Formula; Space group; Functional; Density of states at the Fermi energy [per eV per atom]
Bi15Sb8As4S3; P-42m; ML-r2SCAN; 0.291
Sc7VNi9; Immm; ML-r2SCAN; 0.662
La9Zn12Ga8Pd3; P-62m; ML-r2SCAN; 0.528
VCrRuNi; F-43m; ML-r2SCAN; 0.525
Sc3CoRh; P21/m; ML-r2SCAN; 0.583
NbCrPd4; F-43m; ML-r2SCAN; 0.553
Ca5Fe3Ge5Pb; P4/mmm; ML-r2SCAN; 0.328
Ir2Au2Zn7; C2/m; ML-r2SCAN; 0.259
Y8BBi3S4; R-3m; ML-r2SCAN; 0.318
Hf3ZrSn4; Pm-3m; ML-r2SCAN; 0.522
ScAu14Cu; P4/mmm; ML-r2SCAN; 0.346
Au4MoO4; P-42m; ML-r2SCAN; 0.171
Nb12In3As; Pmmm; ML-r2SCAN; 1.39
Sr6CuZn; Amm2; ML-r2SCAN; 0.84
MoRuB; Cmcm; ML-r2SCAN; 0.597
ScTi4In5; P4/mmm; ML-r2SCAN; 0.507
La5Mo2N4; Cmce; ML-r2SCAN; 0.391
Mn5Pd11; I4/mmm; ML-r2SCAN; 0.495
Ti4Ir3Zn; P4/mmm; ML-r2SCAN; 0.82
ZnPt2GaGe; P4/nmm; ML-r2SCAN; 0.357
Nb2RuGe; P212121; ML-r2SCAN; 0.593
HfCoRhSn; F-43m; ML-r2SCAN; 0.148
YMn2B4; Immm; ML-r2SCAN; 0.282
Fe3Ge3Pd2; P-62m; ML-r2SCAN; 0.458
TiCoPtGa; F-43m; ML-r2SCAN; 0.163
La6CeMg3Al12Ir12; R3m; ML-r2SCAN; 0.494
HgCd4Te5; I4/m; ML-r2SCAN; 0.311
Zn2Pd8O; Amm2; ML-r2SCAN; 0.551
NdAlCuB2; Pm; ML-r2SCAN; 0.280
Ta4Al5V5Pt2; Cm; ML-r2SCAN; 0.498
ZnFe2NiPd13; P63/mmc; ML-r2SCAN; 0.74
LaY8MoPt2Au4; Cm; ML-r2SCAN; 0.687